Properties predicted by machine learning for real and hypothetical materials:

Formula & Space group & Functional & Result \\
\hline
AlZn$_7$Fe$_{17}$Pd$_9$ & P4$_2$/mmc & ML-r2SCAN & bulk modulus K 159 GPa \\
beryllium selenide & F$\bar{4}$3m & ML-HSE06 with spin-orbit coupling where it matters, averaged at 300 K, over all directions & average hole effective mass (HSE06) 0.53 m0 \\